# ML estimates (not first-principles results)

Compound & Symmetry & System & Method & Ionization potential [eV] \\
\hline
Cs2BiBr5 & Pnma & (100) surface, from the bulk band edges & ML-hybrid DFT (HSE06) & 6.38 \\
(001) RbK₂AsO₄ surface & I4̄2m & from the bulk band edges & ML-hybrid DFT (HSE06) & 5.10 \\
K2NaPaTe4 & P2/m & (001) surface, from the bulk band edges & ML-r2SCAN+rVV10 & 2.91 \\
(011) C₇H₃AgN₂S₆ surface & P2₁/c & from the bulk band edges & ML-r2SCAN+rVV10 & 5.16 \\
(011) La₆BO₆N₃ surface & Cmcm & from the bulk band edges & ML-hybrid DFT (HSE06) & 3.97 \\
(311̄) MgGa₄O₇ surface & C2/c & from the bulk band edges & ML-hybrid DFT (HSE06) & 8.68 \\
(011̄3) AlSi₄P surface & P3m1 & from the bulk band edges & ML-r2SCAN+rVV10 & 5.13 \\
(001) Sr₂InRuO₆ surface & P2₁/c & from the bulk band edges & ML-hybrid DFT (HSE06) & 4.95 \\
(101) RbKC₂ surface & Pnma & from the bulk band edges & ML-DFT (r2SCAN) & 3.73 \\
AgSO₂(NO₃) & Pbcn & (100) surface plane, from the bulk band edges & ML-DFT (r2SCAN) & 7.31 \\
(111) cubic CsFeO₂ surface & - & from the bulk band edges & ML-r2SCAN+U & 3.98 \\
CuGa2O3(OH) & Imm2 & (100) surface, from the bulk band edges & ML-DFT (r2SCAN) & 4.98 \\
(101̄0) SrFe₄O₇ surface & P6₃/m & from the bulk band edges & ML-r2SCAN+U & 5.67 \\
(0001) SrNi(TeO₄)₂ surface & R3̄ & from the bulk band edges & ML-r2SCAN+U & 6.00 \\
(001) RuSb₂ surface & Pnnm & from the bulk band edges & ML-hybrid DFT (HSE06) & 4.55 \\
(101̄) K₂MnO₂Cl₄ surface & C2/m & from the bulk band edges & ML-hybrid DFT (HSE06) & 7.67 \\
(001) α-PbO2-type MgF₂ surface & - & from the bulk band edges & ML-hybrid DFT (HSE06) & 10.97 \\
(110) Mg₂CdTeSe₂ surface & Cmc2₁ & from the bulk band edges & ML-DFT (r2SCAN) & 6.25 \\
(110) SrCaB₂O₅ surface & Pbca & from the bulk band edges & ML-hybrid DFT (HSE06) & 6.71 \\
(11̄0) Zn₂GaF₇ surface & P1̄ & from the bulk band edges & ML-DFT (r2SCAN) & 9.62 \\
AgMgF3 & P21/c & (111) surface, from the bulk band edges & ML-DFT (r2SCAN) & 6.57 \\
(112) MgZn₅As₄ surface & I4₁cd & from the bulk band edges & ML-r2SCAN+rVV10 & 4.68 \\
(100) SrLaCrS₄ surface & I4mm & from the bulk band edges & ML-hybrid DFT (HSE06) & 5.32 \\
W6B2Se6S9 & P31m & (0001) surface, from the bulk band edges & ML-hybrid DFT (HSE06) & 5.62 \\